ML estimates for materials that may not exist (not first-principles results).

- TaW3Mn4 in P4/mmm: ML-r²SCAN hydrostatic bulk modulus 276 GPa
- monoclinic Nd3Sm6FeSe9O33 in P21/c, monoclinic: ML-r2SCAN+U hydrostatic bulk modulus 66 GPa
- SrAlRuO6 in P312: ML-r²SCAN hydrostatic bulk modulus 92 GPa
- tetragonal Zr4NiIr in I422, tetragonal: ML-r²SCAN hydrostatic bulk modulus 136 GPa
- tetragonal Sc5Ni4Zn in P4/mmm, tetragonal: ML-r²SCAN hydrostatic bulk modulus 108 GPa
- Y3Zn6In3Cu2Ir3 in P4/nmm: ML-r²SCAN hydrostatic bulk modulus 109 GPa
- tetragonal ZrNi2Pd in P4/mmm, tetragonal: ML-r²SCAN hydrostatic bulk modulus 188 GPa
- tetragonal PrPd2P2 in I4/mmm, tetragonal: ML-r²SCAN hydrostatic bulk modulus 137 GPa
- monoclinic RbNa3Gd2H2Pt9O20 in Pm, monoclinic: ML-r²SCAN hydrostatic bulk modulus 129 GPa
- orthorhombic Ca2SnTe3 in Immm, orthorhombic: ML-r2SCAN+rVV10 hydrostatic bulk modulus 44 GPa
- monoclinic Sr4SbSe3S3 in C2/m, monoclinic: ML-r²SCAN hydrostatic bulk modulus 45 GPa
- LaIrMgSn in P-4m2: ML-r²SCAN hydrostatic bulk modulus 80 GPa
- tetragonal TiCo2Ga5 in I4/mmm, tetragonal: ML-r²SCAN hydrostatic bulk modulus 140 GPa
- tetragonal La8MgCo4 in P4/mmm, tetragonal: ML-r²SCAN hydrostatic bulk modulus 34 GPa
- tetragonal CaLaIn2 in P4/mmm, tetragonal: ML-r²SCAN hydrostatic bulk modulus 44 GPa
- tetragonal Nb5W4Rh in P4/mmm, tetragonal: ML-r²SCAN hydrostatic bulk modulus 241 GPa
- Hf5Ti2In5 in C2/m: ML-r²SCAN hydrostatic bulk modulus 104 GPa
- Ca5Zn4Al in P4/mmm: ML-r²SCAN hydrostatic bulk modulus 37 GPa
- tetragonal Mg2Pt9Ga in P4/mmm, tetragonal: ML-r²SCAN hydrostatic bulk modulus 218 GPa
- tetragonal Zr3Ru2Pd in P4/mmm, tetragonal: ML-r²SCAN hydrostatic bulk modulus 173 GPa
- tetragonal Y5Zn4In in P4/mmm, tetragonal: ML-r²SCAN hydrostatic bulk modulus 64 GPa
- monoclinic GeTi2O6 in C2/c, monoclinic: ML-r²SCAN hydrostatic bulk modulus 105 GPa
- monoclinic Sr3PdGa3 in C2/m, monoclinic: ML-r²SCAN hydrostatic bulk modulus 38 GPa
- monoclinic Sr2CuSb2 in C2/m, monoclinic: ML-r2SCAN+rVV10 hydrostatic bulk modulus 43 GPa